Estimates from a network trained on simulations for real and hypothetical materials:

the Pb (110)/1L-GeS contact was studied in ML-r²SCAN+rVV10, where its Wad (unrelaxed) equals 0.5 J/m^2. Within ML-r²SCAN+rVV10, the MoSi2 (110)/1L-WS2 contact is found to have a Wad (unrelaxed) of 0.7 J/m^2. the NiTe2/1L-BiOBr contact was studied in ML-r²SCAN+rVV10, where its Wad (unrelaxed) equals 0.2 J/m^2. the Re (10-10)/1L-MoTe2 contact was studied in ML-r²SCAN+rVV10, where its Wad (unrelaxed) equals 1.6 J/m^2. Within ML-r²SCAN+rVV10, monolayer ZrSe2 on Ag(100) is found to have a Wad (unrelaxed) of 0.9 J/m^2. the Mo (110)/1L-SnS2 contact was studied in ML-r²SCAN+rVV10, where its Wad (unrelaxed) equals 7.7 J/m^2. the TiN (100)/1L-WSe2 contact was studied in ML-r²SCAN+rVV10, where its Wad (unrelaxed) equals 0.6 J/m^2. monolayer WSSe (Se side down) on Zr(0001) was studied in ML-r²SCAN+rVV10, where its Wad (unrelaxed) equals 1.7 J/m^2. the Os (10-10)/1L-GaSe contact was studied in ML-r²SCAN+rVV10, where its Wad (unrelaxed) equals 1.2 J/m^2. monolayer WSSe (S side down) on Sn(101) was studied in ML-r²SCAN+rVV10, where its Wad (unrelaxed) equals 0.4 J/m^2. the Ag (111)/1L-h-BN contact was studied in ML-r²SCAN+rVV10, where its Wad (unrelaxed) equals 0.4 J/m^2. the ZrC (100)/1L-SnS2 contact was studied in ML-r²SCAN+rVV10, where its Wad (unrelaxed) equals 0.9 J/m^2. Within ML-r²SCAN+rVV10, monolayer ZrSe3 on NiTe2 is found to have a Wad (unrelaxed) of 0.4 J/m^2. Within ML-r²SCAN+rVV10, the TiTe2/1L-PtSe2 contact is found to have a Wad (unrelaxed) of 0.3 J/m^2. monolayer SnSe2 on W(110) was studied in ML-r²SCAN+rVV10, where its Wad (unrelaxed) equals 6.3 J/m^2. Within ML-r²SCAN+rVV10, the Td-MoTe2/1L-GaTe contact is found to have a Wad (unrelaxed) of 0.2 J/m^2.